Machine-learning estimates, not calculations

Nb₅Si₃(110) on a Cr₂AlC(0001) substrate / estimated r2SCAN+rVV10 / work per unit area to separate the interface into two free surfaces: 4.82 J/m²
Ca₄Sb₂O(001) on a CdTe(110) substrate / estimated r2SCAN+rVV10 / work per unit area to separate the interface into two free surfaces: 0.37 J/m²
YB₁₂(111) on a Ti₈C₅(0001) substrate / estimated r2SCAN+rVV10 / work per unit area to separate the interface into two free surfaces: 7.99 J/m²
6H SiC(0001)A on a V₂O₅(001) substrate / estimated r2SCAN+rVV10 / work per unit area to separate the interface into two free surfaces: 2.22 J/m²
TaSb₂(001) on a Pd(111) substrate / estimated r2SCAN+rVV10 / work per unit area to separate the interface into two free surfaces: 4.13 J/m²
Fm-3m Ag(100) on P-62m SrP(10-10) / estimated r2SCAN+rVV10 (remark: this method failed a lab check: work of separation) / work per unit area to separate the interface into two free surfaces: 1.38 J/m²
NbSe₃(001) on an Al₂TiO₅(010) substrate / estimated r2SCAN+rVV10 (remark: this method failed a lab check: work of separation) / work per unit area to separate the interface into two free surfaces: 0.68 J/m²
InF₃(11-20) on a MgAl₂Se₄(0001) substrate / estimated r2SCAN+rVV10 / work per unit area to separate the interface into two free surfaces: 0.3 J/m²
Pt₂Si(101) on a Pt₂Ge₃(001) substrate / estimated r2SCAN+rVV10 / work per unit area to separate the interface into two free surfaces: 2.17 J/m²
RuO₂(100) on a Ni₃P(110) substrate / estimated r2SCAN+rVV10 / work per unit area to separate the interface into two free surfaces: 1.68 J/m²
Fm-3m TiC(100) on F-43m AlSb(110) / estimated r2SCAN+rVV10 (remark: this method failed a lab check: work of separation) / work per unit area to separate the interface into two free surfaces: 1.09 J/m²
Ir(001)/C40-type VSi₂(0001) / estimated r2SCAN+rVV10 (remark: this method has passed no lab check, and failed one on pairs that react) / reversible work per unit area to separate the interface into two free surfaces: 5.66 J/m²
Ta₃B₂(110) on a LaNi₂(111) substrate / estimated r2SCAN+rVV10 / work per unit area to separate the interface into two free surfaces: 3.45 J/m²
P63/mmc Re(10-10) on P6/mmm CoSn(0001) / estimated r2SCAN+rVV10 / work per unit area to separate the interface into two free surfaces: 5.27 J/m²
K(110)/rock salt-type VC(110) / estimated r2SCAN+rVV10 (remark: this method has passed no lab check, and failed one on pairs that react) / reversible work per unit area to separate the interface into two free surfaces: 1.33 J/m²
Nb₃Au(110) on a Cu₂SnTe₃(010) substrate / estimated r2SCAN+rVV10 / work per unit area to separate the interface into two free surfaces: 2.68 J/m²
Ti(0001)/zircon-type YPO₄(100) / estimated r2SCAN+rVV10 (remark: this method failed a lab check: a work of adhesion's change between two substrates) / reversible work per unit area to separate the interface into two free surfaces: 1.59 J/m²
Hf(10-10) on a ZrGe₂(021) substrate / estimated r2SCAN+rVV10 / work per unit area to separate the interface into two free surfaces: 3.3 J/m²
LaCuO₃(01-12) on a Sr₄As₂O(001) substrate / estimated r2SCAN+rVV10 (remark: this method failed a lab check: work of separation) / work per unit area to separate the interface into two free surfaces: 2.25 J/m²
LaRu₂(100) on an Ar(100) substrate / estimated r2SCAN+rVV10 (remark: this method failed a lab check: work of separation) / work per unit area to separate the interface into two free surfaces: 0.21 J/m²
Y₂C₃(110) on an AlAs(110) substrate / estimated r2SCAN+rVV10 (remark: this method failed a lab check: work of separation) / work per unit area to separate the interface into two free surfaces: 1.71 J/m²
Pnma IrSi(010) on P63/mmc Ti2GaN(0001) / estimated r2SCAN+rVV10 / work per unit area to separate the interface into two free surfaces: 4.97 J/m²
Ta₄N₅(100) on a Pb(100) substrate / estimated r2SCAN+rVV10 / work per unit area to separate the interface into two free surfaces: 1.36 J/m²
Be(0001) on a MnO₂(100) substrate / estimated r2SCAN+rVV10 (remark: this method failed a lab check: work of separation) / work per unit area to separate the interface into two free surfaces: 2.33 J/m²
NbIr(100) on an YIr₂(110) substrate / estimated r2SCAN+rVV10 / work per unit area to separate the interface into two free surfaces: 4.73 J/m²
ZrSi(010) on a ZnGeN₂(100) substrate / estimated r2SCAN+rVV10 (remark: this method failed a lab check: work of separation) / work per unit area to separate the interface into two free surfaces: 2.27 J/m²
Mo₃B₂(100) on a MgF₂(100) substrate / estimated r2SCAN+rVV10 (remark: this method failed a lab check: work of separation) / work per unit area to separate the interface into two free surfaces: 0.64 J/m²
KDyS₂(10-14) on a rhombohedral BaTiO₃(11-20) substrate / estimated r2SCAN+rVV10 / work per unit area to separate the interface into two free surfaces: 0.86 J/m²
YZn(100) on a BaI₂(101) substrate / estimated r2SCAN+rVV10 (remark: this method failed a lab check: work of separation) / work per unit area to separate the interface into two free surfaces: 0.65 J/m²
NbP(001) on a Hf(10-11) substrate / estimated r2SCAN+rVV10 / work per unit area to separate the interface into two free surfaces: 4.32 J/m²
Nb₃Ge(111) on a Li₂S(111) substrate / estimated r2SCAN+rVV10 (remark: this method failed a lab check: work of separation) / work per unit area to separate the interface into two free surfaces: 1.62 J/m²
MoSi₂(001) on an AlGaN₂(010) [wurtzite (10-10)] substrate / estimated r2SCAN+rVV10 (remark: this method failed a lab check: work of separation) / work per unit area to separate the interface into two free surfaces: 2.95 J/m²